# ML estimates for possibly hypothetical materials (not simulated directly)

O4SiW [C2/m], neutral Vac(O) defect, O-rich conditions by ML-r2SCAN → ΔEf 5.75 eV
BaK12S25SbY13 [P1], neutral Vac(S) defect, S-rich conditions by ML-r2SCAN → ΔEf 5.13 eV
Co3Mo [P-6m2], neutral Vac(Mo) defect, Mo-rich conditions by ML-r2SCAN → ΔEf 1.36 eV
BiCa2Pd2Pt7 [R-3m], neutral Vac(Bi) defect, Bi-rich conditions by ML-r2SCAN → ΔEf 1.76 eV
yttrium fluoride [Pnma], neutral Vac(Y) defect, Y-rich conditions by ML-r2SCAN → ΔEf 16.49 eV
NPW2 [P-6m2], neutral Vac(N) defect, N-rich conditions by ML-r2SCAN → ΔEf 0.89 eV
Ni12Sb3V [P4/mmm], neutral Va(Sb) defect, Sb-rich conditions by ML-r2SCAN → ΔEf 1.50 eV
Al2Hf5N3 [R-3m], neutral Vac(Al) defect, Al-rich conditions by ML-r2SCAN → ΔEf 3.31 eV